Surrogate-model predictions

1. C2/m AlNbO4(110) on Cmc21 K2Se3(100): ML-r²SCAN+rVV10 work of separation 0.78 J/m²
2. Pnma Cr3C(001) on P63mc GaN(10-10): ML-r²SCAN+rVV10 (remark: this method failed a lab check: work of separation) work of separation 3.98 J/m²
3. columbite CaNb2O6(100) covered by cubic Cu3Au(110): ML-r²SCAN+rVV10 (remark: this method failed a lab check: work of separation) work of separation 0.47 J/m²
4. tetragonal Ga2AsP(100) [zincblende (110)] covered by cubic YPt3(111): ML-r²SCAN+rVV10 (remark: this method failed a lab check: work of separation) work of separation 1.98 J/m²
5. hexagonal K3Sb(10-10) covered by zircon-type NbBO4(100): ML-r²SCAN+rVV10 work of separation 0.7 J/m²
6. rhombohedral MgPdF6(01-12) covered by tetragonal Ta5Si3(101): ML-r²SCAN+rVV10 (remark: this method failed a lab check: work of separation) work of separation 4.52 J/m²
7. cubic Ta3Al2C(100) covered by α-Al(100): ML-r²SCAN+rVV10 work of separation 3.43 J/m²
8. cubic KNiF3(100) covered by cubic ZnAl2O4(100): ML-r²SCAN+rVV10 work of separation 1.61 J/m²
9. cubic Rb2PtCl6(111) covered by fcc Pt(111): ML-r²SCAN+rVV10 (remark: this method failed a lab check: work of separation) work of separation 0.7 J/m²
10. cubic LaCd(100) covered by hexagonal Ti(10-10): ML-r²SCAN+rVV10 work of separation 2.58 J/m²
11. Al(111)/Re-terminated ReB2(0001): ML-r²SCAN+rVV10 (remark: this method has passed no lab check, and failed one on pairs that react) work of separation 4.78 J/m²
12. cubic FeSi(100) covered by orthorhombic TaNi3(010): ML-r²SCAN+rVV10 (remark: this method failed a lab check: work of separation) work of separation 5.23 J/m²
13. cubic Mg3NF3(100) covered by orthorhombic YF3(010): ML-r²SCAN+rVV10 work of separation 0.59 J/m²
14. hexagonal Re(10-11) covered by hexagonal AuSn(0001): ML-r²SCAN+rVV10 work of separation 3.34 J/m²
15. monoclinic Lu2WO6(001) covered by rhombohedral LaAlO3(11-20): ML-r²SCAN+rVV10 work of separation 2.28 J/m²
16. P4/nmm ZrS(001) on Im-3m Cr(100): ML-r²SCAN+rVV10 work of separation 1.49 J/m²
17. tetragonal KrF2(101) covered by L21 Co2MnSn(111): ML-r²SCAN+rVV10 (remark: this method failed a lab check: work of separation) work of separation 3.95 J/m²
18. rhombohedral RbNdO2(10-14) covered by scheelite CaWO4(001): ML-r²SCAN+rVV10 work of separation 0.87 J/m²
19. Pnma IrGe(011) on Fd-3m TiW(100) [bcc (100)]: ML-r²SCAN+rVV10 work of separation 4.1 J/m²
20. monoclinic Ni3Sn4(001) covered by cubic LaH2(111): ML-r²SCAN+rVV10 work of separation 1.72 J/m²
21. orthorhombic MgGeN2(100) covered by tetragonal W5Si3(110): ML-r²SCAN+rVV10 (remark: this method failed a lab check: work of separation) work of separation 2.68 J/m²
22. P212121 BaSiO3(001) on R-3c GaF3(11-20): ML-r²SCAN+rVV10 work of separation 0.89 J/m²
23. NiAl(110) on PdSi(111) (MnP structure): ML-r²SCAN+rVV10 (remark: this method has passed no lab check, and failed one on pairs that react) work of separation 2.49 J/m²
24. antifluorite Na2Te(111) covered by tetragonal ZrS(001): ML-r²SCAN+rVV10 (remark: this method failed a lab check: work of separation) work of separation 0.26 J/m²